Formula	Symmetry	System	Theory	Remark	Result
tetragonal CeZr2C2N	P4/nmm	-	ML-DFT (r2SCAN)	-	bulk modulus K 188 GPa
a-SiO2/a-HfO2 (oxide layer: 50% Li + 50% P)	-	-	ML-DFT (r2SCAN)	a learned potential made the glass; this method failed a lab check; the HfO2 is largely crystalline	ΔVt -0.735 V
orthorhombic Ca4HfZr3Bi4	Cmcm	-	ML-r2SCAN+rVV10, quasi-harmonic to first order	-	αV/3 at 300 K (r2SCAN) 11.6 10⁻⁶/K
orthorhombic Ti3Pt2CuInGe2	Imm2	-	ML-hybrid DFT (HSE06)	-	predicted band gap 1.00 eV
LaDyS3	Pnma	S migration by the vacancy mechanism, charge: -2, path: the easiest	ML-r2SCAN on a learned potential's paths	-	migration barrier 0.92 eV
(010)-oriented orthorhombic MoLiPS surface	Pmn2_1	-	ML-r2SCAN+rVV10	-	surface formation energy 0.84 J/m^2
orthorhombic Si2N2O(110) with a trigonal Si3N4(10-10) overlayer	-	-	ML-r2SCAN+rVV10 with HSE06 band edges	-	valence-band edge of Si3N4 above that of Si2N2O 0.84 eV
trigonal K3Gd4Sb3S12	P3m1	S interstitial migration, path: the easiest	ML-HSE06 on a learned potential's paths	-	migration barrier 0.87 eV
tetragonal BaRaZn2P4O14	I4_1/amd	-	ML-DFT (r2SCAN)	-	modulus of rigidity (G) 35.6 GPa
ZrTe3 contact to F-terminated diamond(100)	-	-	ML-DFT (r2SCAN)	-	interfacial energy σ -3.23 J/m^2
(11-2)-oriented monoclinic Sr2BiSbO6 surface	C2/m	-	ML-r2SCAN+U	-	surface formation energy 0.79 J/m^2
(100)-oriented cubic Ti6Ni7Ga16 surface	Fm-3m	-	ML-DFT (r2SCAN)	-	E_vac − EF 4.54 eV
rhombohedral BiAlTe2	R-3m	neutral Al monovacancy (V_Al), Al-rich conditions	ML-DFT (r2SCAN)	-	formation energy 0.48 eV
Rh	Fm-3m	dilute Zn solute	ML-DFT (r2SCAN)	-	solution energy relative to the elemental solute -0.59 eV
(10-11)-oriented hexagonal strontium diboride surface	P6/mmm	-	ML-DFT (r2SCAN)	-	surface formation energy 0.68 J/m^2
monoclinic Hf2Cr4Zn3N3	C2/c	-	ML-DFT (r2SCAN)	-	E_form -0.72 eV atom⁻¹